According to ML-r²SCAN+rVV10, a tetragonal Pb₂ZrTiO₆(110) [perovskite (100)]/monoclinic ZrO₂(110) stack (remark: this method failed a lab check) has a work per unit area to separate the interface into two free surfaces of 2.3 J/m^2.
At the ML-HSE06 on a learned potential's paths level, arsenic diffusing interstitially in InAsO₄·H₂O (P1̄) (ion charge: 2, path: the easiest) shows an activation barrier for hopping of 1.0 eV.